Estimated by a model fitted to DFT

We ran estimated r²SCAN+rVV10 on NiGe (101) [Pnma] on a TlBiS2 (0001) [R-3m] substrate (remark: this method failed a lab check: work of separation) and found that its W_sep is 0.63 J/m2.
We ran estimated r²SCAN+rVV10 on P63/mmc Zr3Al3C5(0001) on Cmcm YSi(010) and found that its W_sep is 1.92 J/m2.
We ran estimated r²SCAN+rVV10 on Fm-3m Pd(111) on P4/nmm HfSiS(001) and found that its W_sep is 1.94 J/m2.
We ran estimated r²SCAN+rVV10 on C2/m NbSb2(10-1) on Pm-3n Mo3Si(110) and found that its W_sep is 3.23 J/m2.